Within ML-r2SCAN, tetragonal Al$_{3}$Ni$_{12}$Mo (P4/mmm, tetragonal) is found to have an elastic shear modulus of 107 GPa.
the cubic Mn$_{3}$Hf(111) surface (Pm-3m, cubic) was studied in ML-r2SCAN, where its surface energy equals 1.75 J m⁻².
Within ML-HSE06 + SOC, the interface of GaAs with AlAs$_{0.875}$P$_{0.125}$ (substrate: Ge(110)) (remark: this method failed a lab check) is found to have a band offset CBM(AlAs$_{0.875}$P$_{0.125}$) − CBM(GaAs) of 0.04 eV.
a-Sb$_{0.42}$Se$_{0.58}$ was studied in ML-r2SCAN with HSE06's shift (remark: a learned potential made the glass; this method failed a lab check), where its predicted E$_{g}$ (Tauc) equals 1.28 eV.
the Ta(110)/Sb$_{2}$O$_{3}$(100) interface was studied in ML-r2SCAN+rVV10 with HSE06 band edges, where its φ$_{Bn}$ equals 1.08 eV.
Within ML-PBEsol + SOC, monoclinic Cu$_{2}$Ni$_{5}$La$_{4}$ (P2/m, monoclinic) is found to have a bulk resistivity at room temperature of 56 μΩ cm.
Within ML-r2SCAN with HSE06 band edges, an interstitial hydrogen atom (H$_\text{i}$) in orthorhombic Be$_{2}$CdSe$_{3}$ (Fdd2, orthorhombic) (in the growth that favours it most) (remark: further charges may be stable) is found to have a formation energy (E$_{F}$ = E$_{g}$/2) of 2.03 eV.
Ba3Pd13Pt4Au25 (R-3m) was studied in ML-r2SCAN, where its enthalpy of formation equals -0.26 eV/atom.
tetragonal Ga$_{5}$AgTe$_{8}$ (P-42m, tetragonal) was studied in ML-DD-RSH-CAM with spin-orbit coupling, where its predicted band gap E$_{g}$ equals 1.02 eV.
Within ML-r2SCAN, Cu and Si on each other's sites in orthorhombic Cu$_{2}$Si (Pnma, orthorhombic) (charge: 0) is found to have an energy cost of swapping two nearby atoms of 0.69 eV.
orthorhombic W$_{3}$Ag$_{3}$Rb$_{3}$S$_{8}$O$_{4}$ (P2$_{1}$2$_{1}$2$_{1}$, orthorhombic) was studied in ML-DD-r2SCANH with spin-orbit coupling, where its predicted band gap E$_{g}$ equals 3.73 eV.
Within ML-r2SCAN with HSE06 band edges, magnesium-site lithium (LiMg) in orthorhombic Sn$_{2}$MgO$_{5}$ (Ima2, orthorhombic) (remark: further charges may be stable) is found to have a (0/-1) defect level above the top of the valence band of 1.35 eV.
Na3Li3Np2O8 (P2/c) was studied in ML-r2SCAN, where its effective mass of holes equals 20.5 m₀.
the Si–amorphous Al$_{0.5}$La$_{0.5}$O$_{0.91}$N$_{0.39}$ interface was studied in ML-r2SCAN with hybrid band edges (remark: a learned potential made the glass; this method failed a lab check), where its CBO (Al$_{0.5}$La$_{0.5}$O$_{0.91}$N$_{0.39}$ relative to Si) equals 1.33 eV.
MgMn2MoS2O4 (Cmm2) was studied in ML-r2SCAN, where its effective mass of holes equals 2.46 m₀.
the cubic Al$_{3}$Fe$_{4}$Ti(210) surface (Im-3m, cubic) was studied in ML-r2SCAN, where its work function equals 4.18 eV.